Using LuNaRb₂Cl₆? Its ML-estimated highest optical mode frequency is 287 wavenumbers.